* KIO4 [I41/a]: ML-HSE06 low-frequency dielectric constant 5.96
* amorphous Fe<sub>42</sub>Co<sub>17</sub>N<sub>41</sub> (at.%): ML-r2SCAN (remark: a learned potential made the glass) material density 6.37 g/cm^3
* MgTl2Cl8 [Fdd2]: ML-r2SCAN+rVV10 hole effective mass m<sub>p</sub>* 5.1 mₑ
* PtSb<sub>2</sub>S<sub>4</sub> [P2<sub>1</sub>/m, #11]: ML-r2SCAN+rVV10 average electron effective mass 0.46 mₑ
* praseodymium dihydride (111) [Fm-3m]/zinc silicon arsenide (110) [I-42d] stack: ML-r2SCAN+rVV10 (remark: this method failed a lab check) work of separation 1.55 J m⁻²
* KErMgI<sub>6</sub> [P312, #149]: ML-HSE06 (remark: 4f levels left out) predicted bandgap energy 4.24 eV
* GaSnTe [R-3m, #166]: ML-r2SCAN+D4 shear modulus 15.5 GPa
* Ir(111) on YPO4(100) (zircon structure): ML-r2SCAN+rVV10 with HSE06 band edges Φ<sub>Bn</sub> 4.24 eV
* nickel disilicide (110) [Fm-3m]/barium stannate (110) [Pm-3m] stack: ML-r2SCAN+rVV10 (remark: this method failed a lab check) work of separation 1.80 J m⁻²
* ZnTeS3O [R-3]: ML-HSEsol predicted bandgap energy 2.01 eV
* BeCdSn<sub>2</sub>As<sub>4</sub> [I-4, #82], As vacancy: ML-HSE06 (remark: further charges may be stable) transition level ε(+1/0) measured from the VBM 0.17 eV
* In<sub>0.9375</sub>Al<sub>0.0625</sub>As<sub>0.125</sub>P<sub>0.875</sub>/Al<sub>x</sub>Ga<sub>1−x</sub>As (x = 0.9375) on a (001) InP substrate: ML-HSE06+SOC (remark: this method failed a lab check) conduction band lineup (Al<sub>0.9375</sub>Ga<sub>0.0625</sub>As measured from In<sub>0.9375</sub>Al<sub>0.0625</sub>As<sub>0.125</sub>P<sub>0.875</sub>) 0.33 eV
* Li<sub>2</sub>FeC [P-3m1, #164]: ML-HSE06 predicted bandgap energy 0.00 eV
* Sc<sub>2</sub>V<sub>2</sub>W<sub>3</sub>Re<sub>2</sub> (10-12) surface [P-3m1, #164]: ML-r2SCAN+rVV10 γ<sub>surf</sub> 3.11 J m⁻²
* Y<sub>7</sub>ThZn<sub>8</sub>Si<sub>7</sub>Ge [Cm, #8]: ML-PBEsol bulk resistivity at room temperature 58 μΩ cm
* NbSi (01-15) surface [R-3m, #166]: ML-r2SCAN WF 4.32 eV
* monolayer MoS2 on TaC(100): ML-r2SCAN+rVV10 rigid work of separation 0.79 J m⁻²
* CdGa2Te2Se2 [C2]: ML-HSE06 electronic dielectric constant 7.40
* CaSi2 on β-Ga2O3(001): ML-r2SCAN with HSE06 band edges (remark: this method failed a lab check) Φ<sub>Bn</sub> -0.12 eV
* amorphous Ga<sub>23</sub>Te<sub>35</sub>Se<sub>42</sub> (at.%): ML-r2SCAN+rVV10 (remark: a learned potential made the glass) energy of formation from the elements -0.28 eV per atom
* amorphous W<sub>7</sub>Se<sub>93</sub> (at.%): ML-r2SCAN with HSE06's shift (remark: a learned potential made the glass; this method failed a lab check) predicted optical gap E<sub>opt</sub> from Tauc extrapolation 1.41 eV
* Ge<sub>2</sub>Ag [I4/mmm, #139]: ML-r2SCAN shear modulus 20.4 GPa
* monolayer TiS3 on In(001): ML-r2SCAN+rVV10 rigid work of separation 0.47 J m⁻²
* Tl<sub>8</sub>Se<sub>3</sub>S<sub>4</sub>O [P-42m, #111]: ML-HSE06 predicted bandgap energy 0.23 eV